About these data: all values are estimated by a machine-learned model of the named method and are neither calculated nor measured. Some random noise has been added.

This section concerns a single Hf interstitial where Nb meets SiGe(001) (remark: an idealized interface), whose bulk-to-interface transfer energy (dopant energy at the best interface site minus that in the semiconductor) in ML-r2SCAN is about -3.35 eV.
In this work, the relaxed work of separation (cost per unit area of detaching the film, with the impurity on the more favourable face) for the Ta(110)/BaO(110) (rock salt structure) stack with H at 13.9 atoms per nm² between the layers (remark: this method failed a lab check: a work of adhesion's change between two substrates) at the ML-r2SCAN+rVV10 level is about 1.1 J/m².
For a pair of adjacent defects in SiGe (F-43m) comprising the Au interstitial and a single P atom replacing Si (remark: all defects neutral), ML-HSE06 gives the pair binding energy as 0.8 eV.
Modelling the Ga vacancy directly beside one As atom in place of a host In atom in crystalline InGaZnO4, with Ga and Zn ordered in rows with ML-HSE06, one finds that the pair dissociation energy (energy needed to split the neutral pair into isolated neutral defects) is 4.74 eV.
The relaxed separation work that ML-r2SCAN assigns to anti-anatase-type Mo2N(001) coated with Cu(111), with an amount of N equivalent to 0.20 ML at the boundary (remark: not checked against measurements) is 1.67 J/m².
In this work, the vacancy-dopant cluster binding energy (amount by which the neutral cluster lies below all its isolated neutral parts) for the vacancy-dopant cluster SSe3V in silicon at the ML-HSE06 level is 10.7 eV.
In this work, the trap binding energy (last interstitial only, all species neutral, positive if trapped) for the complex formed when the Cl_i defect joins a vacancy decorated with four In on adjacent substitutional sites in silicon at the ML-HSE06 level is about 3.62 eV.
Note on Au(111)/RhSi(001) (FeSi structure) with 6.4 atoms of F per square nanometre between film and substrate (remark: this method has passed no lab check, and failed one on pairs that react): film-substrate work of separation (including relaxation, with the impurity remaining on the surface where it is more stable) with ML-r2SCAN+rVV10 is 0.5 J/m².
With the ML-HSE06 functional, the pairing energy (isolated neutral defects minus neutral pair, positive if bound) for the Al interstitial immediately neighbouring one Cl atom in place of a host Si atom in Si (Fd-3m) works out to 3.39 eV.
Modelling Ba occupying one Si site and Ru substituting for Si in adjacent positions in the SiGe, ordered as zinc blende (the real alloy is random) lattice with ML-HSE06, one finds that the pair stabilization energy (energy saved by combining two neutral defects into a neutral complex) is 1.1 eV.
[ML-r2SCAN+rVV10] The impurity-modified work of separation for Cr(110)/B-ended aluminium diboride-type ScB2(11-21) with 10.7 atoms of N per square nanometre between film and substrate (remark: this method has passed no lab check, and failed one on pairs that react) is 3.4 J/m².
Going by ML-HSE06, the association energy (energy released on pairing, with all species neutral) for bulk 2H-MoS2 containing substitutional P on the S site and the Pt interstitial as nearest neighbours should be 1.6 eV.
In the ML-HSE06 description of one Cu atom in an interstitial position as a nearest neighbour of the vanadium interstitial in SiGe (F-43m), the neutral complex binding energy is 0.8 eV.
The ML-r2SCAN functional places the energy of segregation (dopant at the optimal interface site minus dopant in the semiconductor) for substitutional Te at the junction of ScPt and SiGe(001) (remark: an idealized interface) at -2.9 eV.
The ML-HSE06 functional places the binding energy (separated minus paired, all defects neutral) for substitutional B on the Ga site with an interstitial Cr atom as its nearest neighbour in GaP (F-43m) at about 0.41 eV.
The ML-HSE06 prediction for the neutral binding energy (referenced to the two isolated neutral defects, positive if pairing is favoured) of one Re atom in place of a host B atom directly beside an extra O atom between lattice sites in zinc-blende BAs is about 0.78 eV.
